These calculated values have been blurred a little, so none is exact.

For the hexagonal Pd2Si (10-10)/hexagonal GaS (0001) contact (remark: this method failed a lab check: a barrier's change between two metals on one substrate), approximate r2SCAN+rVV10 with HSE06 band edges gives the Schottky barrier to the valence band as 2.2 eV.
The Schottky barrier to the conduction band for the tetragonal CuAl2 (110)/orthorhombic BaCu2Se2 (001) contact (remark: this method failed a lab check: a barrier's change between two metals on one substrate), according to approximate r2SCAN+rVV10 with HSE06 band edges, is about 1.43 eV.
For Bi in place of As at the interface of Al0.5Ga0.5As on GaAs(001) (1.56×10¹⁴ per cm²), the approximate r2SCAN meta-GGA shift in band alignment of Al0.5Ga0.5As with respect to GaAs is about 0.0 eV.
Note on the Li impurity in Al at T = 800 K: GB segregation free energy with approximate r2SCAN meta-GGA is about -0.29 eV.
Applied to the V_{Si}–B_{Si} center in 4H-silicon carbide (P63mc) (remark: B_Si–v_Si(0) can rearrange into a lower defect; B_Si–v_Si can rearrange into a lower defect), approximate r2SCAN meta-GGA gives the (0/-) acceptor level above the valence band as 0.31 eV.
If you need the ΔΦ_Bn for substitutional Se on Ge site 1 (4 Ti, 2 Ge and 1 Si neighbors) in the amorphous Ti0.50(Si,Ge)0.50 contact film on Si0.5Ge0.5 (sample 22), approximate r2SCAN (VASP, relaxed) gives about 0.0 eV.
Turning to the orthorhombic ScGe2 (021)/monoclinic BiScO3 (010) contact (remark: this method failed a lab check: a barrier's change between two metals on one substrate), the approximate r2SCAN+rVV10 with HSE06 band edges Schottky barrier to the conduction band amounts to 0.57 eV.
With approximate HSE06 hybrid DFT, the association energy (neutral defects, > 0 is attractive) for the S_{Si}–Bi_{Si} center in silicon (Si) is 1.3 eV.
